Approximate values from a learned model for known or invented materials

We ran ML-r2SCAN+rVV10 on amorphous Hf0.59Ga0.17Ti0.16La0.08O1.875 (remark: a learned potential made the glass) and found that its density is 7.74 g/cm³.
We ran ML-r2SCAN+U on GeW2O7 [P2_1/c, #14] and found that its bulk modulus is 108 GPa.
When ScRu4Ge4Sb2 [I-42m] is calculated with ML-r2SCAN, the shear modulus is 82 GPa.
When cubic Laves phase YNi2(111) on a cubic CoSi2(111) substrate is calculated with ML-r2SCAN+rVV10 (remark: this method failed a lab check), the work of separation is 3.59 J/m².
When a film of crystalline Ru3Ca on amorphous ZrO2, interfacial oxygen 7 nm⁻² is calculated with ML-r2SCAN (remark: a learned potential made the glass; this method failed a lab check), the effective work function is 3.99 eV.
We ran ML-r2SCAN on Al4SiO8 [C2/m, #12] and found that its electronic permittivity by r2SCAN is 2.91.
We ran ML-HSE06 on a (30-1)-oriented Fr2B2SeS3 surface [C2, #5] (from the bulk band edges) and found that its ionization energy is 5.23 eV.
When filled skutterudite Os4CeP12 (at a temperature of 300 K) is calculated with ML-r2SCAN, the isotopically pure lattice thermal conductivity is 17.0 W/(m K).